At the ML-r2SCAN meta-GGA level, AlGaSb2(001) covered by ZrCr2 shows an interfacial energy of 0.2 J/m^2.

At the ML-r2SCAN+rVV10 level, tetragonal Cs4Ge3Cl10 (#139) shows an electron band mass of 0.3 mₑ.